Surrogate-model predictions

* α-SnO [P4/nmm, No. 129], fluorine–arsenic defect pair (FO–AsO): surrogate HSE06 E_bind (As_O′ + F_O^• → (As_O-F_O)^×, > 0 is attractive) 0.38 eV
* 4H-SiC, nitrogen–chlorine defect pair (N_i–Cl_C): ML-estimated HSE06 E_bind (Cl_C^•• + N_i′ → (Cl_C-N_i)^•, > 0 is attractive) 2.05 eV
* wurtzite GaN [P63mc], As on N's site next to interstitial C: surrogate HSE06 E_bind (As_N^× + C_i^× → (As_N-C_i)^×, > 0 is attractive) 0.3 eV
* monoclinic Ga1 In1 O4 Zn1 [P2/m, No. 10], vacancy–calcium defect pair (VO–CaIn), ordered arrangement of the alloy atoms: ML-estimated HSE06 E_bind (Ca_In′ + Vac_O^× → (Ca_In-Vac_O)′, > 0 is attractive) 0.07 eV
* Al1 As1, hydrogen–iron defect pair (H_i–Fe_Al): estimated HSE06 E_bind (Fe_Al^× + H_i^• → (Fe_Al-H_i)^•, > 0 is attractive) 0.37 eV
* monoclinic ZrO2 [P21/c], Ge on Zr's site next to interstitial Ni: ML-estimated HSE06 E_bind (E_F at the CBM, > 0 is attractive) 0.5 eV
* monoclinic HfO2 [P21/c, No. 14], hafnium–copper defect pair (Hf_i–Cu_i): surrogate HSE06 E_bind (E_F at midgap, > 0 is attractive) -0.3 eV
* zincblende ZnS [F-43m, No. 216], magnesium–chlorine defect pair (MgZn–ClS): ML-HSE06 E_bind (Cl_S^• + Mg_Zn^× → (Cl_S-Mg_Zn)^•, > 0 is attractive) 0.2 eV
* bixbyite In2O3 [Ia-3, No. 206], zirconium–yttrium defect pair (ZrIn–YIn): ML-estimated HSE06 E_bind (Y_In^× + Zr_In^• → (Y_In-Zr_In)^•, > 0 is attractive) 0.07 eV
* diamond cubic Si [Fd-3m], Cd on Si's site next to interstitial H: ML-estimated HSE06 E_bind (neutral pair from neutral constituents, > 0 is attractive) 1.86 eV
* Al1 N1, phosphorus–beryllium defect pair (PN–BeAl): ML-predicted HSE06 E_bind (neutral pair from neutral constituents, > 0 is attractive) 1.5 eV
* theta-Al2O3 [C2/m], Hf on Al's site next to interstitial Mn: ML-predicted HSE06 E_bind (E_F at midgap, > 0 is attractive) -0.35 eV
* rutile TiO2 [P42/mnm, No. 136], molybdenum–chlorine defect pair (MoTi–ClO): estimated HSE06 E_bind (Cl_O^• + Mo_Ti^× → (Cl_O-Mo_Ti)^•, > 0 is attractive) -0.02 eV
* Ga1 P1, rhenium–nitrogen defect pair (ReGa–NP): estimated HSE06 E_bind (E_F at midgap, > 0 is attractive) 0.36 eV
* cubic diamond (C), sodium–magnesium defect pair (Na_i–Mg_C): surrogate HSE06 E_bind (Mg_C′ + Na_i^• → (Mg_C-Na_i)^×, > 0 is attractive) 2.76 eV
* hexagonal La2O3, silicon–aluminum defect pair (SiLa–AlLa): ML-estimated HSE06 E_bind (Al_La^× + Si_La′ → (Al_La-Si_La)′, > 0 is attractive) 0.33 eV